ML-r2SCAN meta-GGA predicts that amorphous Si80Al20 oxide (remark: a learned potential made the glass) has a predicted gap with tail states of 5.0 eV. ML-r2SCAN meta-GGA gives glassy MgO-SiO<sub>2</sub>-Al<sub>2</sub>O<sub>3</sub> (molar ratio 57.1:40.8:2) (remark: a learned potential made the glass) a predicted gap with tail states of 4.2 eV. ML-r2SCAN meta-GGA gives amorphous Sc37Al33Si30 oxide (remark: a learned potential made the glass) a predicted gap with tail states of 4.2 eV. ML-r2SCAN meta-GGA predicts that glassy Ta<sub>0.46</sub>Si<sub>0.32</sub>Y<sub>0.22</sub>O<sub>1.9</sub>N<sub>0.14</sub> (remark: a learned potential made the glass) has a predicted gap with tail states of 3.4 eV. ML-r2SCAN meta-GGA predicts that amorphous Si68Y22Ta10 oxide (remark: a learned potential made the glass) has a predicted gap with tail states of 4.3 eV. ML-r2SCAN meta-GGA predicts that glassy MgO-SiO<sub>2</sub>-Y<sub>2</sub>O<sub>3</sub> (molar ratio 55.8:38.9:5.3) (remark: a learned potential made the glass) has a predicted gap with tail states of 4.3 eV. ML-HSE06 hybrid DFT predicts that amorphous Se29As14Te57 (remark: a learned potential made the glass) has a predicted gap without tail states of 1.4 eV. ML-HSE06 hybrid DFT predicts that glassy Te<sub>59</sub>S<sub>34</sub>Si<sub>7</sub> (remark: a learned potential made the glass) has a predicted gap without tail states of 1.5 eV.